Surrogate-model predictions

estimated HSE06 predicts that a complex of an extra, interstitial Cl atom and a H interstitial in zinc-blende GaAs (F-43m) has a binding energy (positive if they attract) (Cl_i(+1) + H_i(+1) → Cl_i–H_i(+2)) of 0.07 eV.
surrogate HSE06 gives the first-neighbour pair formed by Ti at a site normally held by Mo and the Fe interstitial in molybdenite (MoS2) (P63/mmc) a binding energy evaluated at mid-gap of 1.55 eV.
estimated HSE06 predicts that Mo on Ga's site next to interstitial N in β-Ga2O3 (C2/m) has a binding energy for all-neutral constituents of 1.42 eV.
ML-estimated HSE06 predicts that the P-on-O substitution and La occupying one Al site side by side in sapphire (Al2O3) has an energy gain upon La_Al(0) + P_O(0) → La_Al–P_O(0) of 0.5 eV.
ML-HSE06 predicts that a nearest-neighbor pair of an extra, interstitial iron atom and a fluorine atom at an interstitial site in 4H-SiC (remark: shallow levels aren't counted) has a (+1/0) level measured from the valence band maximum of 1.03 eV.
estimated HSE06 gives a complex of a Sc_Si substitution and interstitial Ni in silicon (remark: shallow levels aren't counted) a E(0/-1) − E_VBM of 0.71 eV.
surrogate HSE06 predicts that a complex of an extra Mn atom between lattice sites and the Ga interstitial at nearest-neighbour separation in wurtzite GaN (P63mc) has a binding energy for Ga_i(+3) + Mn_i(+1) → Ga_i–Mn_i(+4) of -0.82 eV.
ML-HSE06 gives Fe at a site normally held by Al with substitutional Fe on the Al site as its nearest neighbour in wurtzite AlN (remark: shallow levels aren't counted) a -1/-2 thermodynamic level (from VBM) of 3.99 eV.